Estimates, from a fitted model

For each compound: ML-estimated thermal conductivity [W/mK]; ML-estimated melting point [K]; ML-estimated highest optical phonon frequency [cm⁻¹]; ML-estimated bulk modulus [gigapascals]
Zn$_{0.47}$Cd$_{0.53}$Te [F$\bar{4}$3m] = 3.04, 1300, 176, 44.3
Te0.99Se0.01 = 1.73, 700, 149, 19.3
As4Na10S15Zn = 1.10, 870, 434, 26.1
VFe$_2$Pd = 18.0, 1500, 266, 175
Er$_{0.13}$F$_4$LiYb$_{0.87}$ = 2.74, 1300, 550, 78
RuGe$_3$ = 3.94, 1300, 289, 134
K$_2$Ni$_3$Se$_4$ = 1.89, 1200, 281, 25.5
Be$_{0.12}$Cd$_{0.88}$Te = 1.75, 1200, 373, 43.5
Er2Fe2Mo3H6O18 = 2.02, 1100, 1976, 76
Ba$_3$Zr$_5$Se$_{13}$ = 0.92, 1600, 259, 48.6
BaBe$_2$As$_2$ = 4.21, 1800, 513, 62
NaCeGa$_{3.6}$In$_{0.4}$Se$_8$ = 0.90, 1200, 300, 36.1
CsZr$_2$BS$_6$ = 1.07, 1400, 809, 33.6
BeGa$_{1.96}$Co$_{0.04}$O$_4$ = 10.8, 1900, 876, 212
RbBSi$_2$O$_6$ = 2.62, 1400, 1280, 74
Br$_2$O$_3$ = 2.10, 380, 773, 16.6
Na$_{0.88}$Ag$_{0.1}$In$_{0.25}$Al$_{0.75}$Te$_2$ = 0.54, 990, 356, 22.7
KTl$_3$Cd$_3$Br$_{10}$ = 0.315, 610, 184, 17.5
K$_3$BO$_3$ = 1.54, 1100, 1173, 38.6
Li$_2$BaTa$_2$O$_7$ = 2.00, 1800, 868, 111
BeGa$_{1.99}$Cr$_{0.01}$O$_4$ = 12.3, 1900, 874, 210
IrAgO$_2$ = 11.7, 1600, 643, 169
LiAlSeO = 4.16, 1400, 728, 62
ErPTe = 1.81, 1600, 348, 68
CuCr1.7Si0.3S4 = 1.83, 1400, 455, 95
Zr$_{0.87}$Ti$_{0.13}$CoSb = 11.4, 1900, 269, 133
RbNb₃PtCl₉ = 1.10, 880, 427, 27.1
Ga0.92Al0.08 = 43.5, 400, 271, 61
Rb2TiTeO6 = 2.47, 1500, 800, 90
BeGeAs2 = 37.1, 1400, 555, 78
YMgSb = 13.5, 1800, 253, 57
Nb$_4$Te$_4$Ge = 1.21, 1600, 274, 56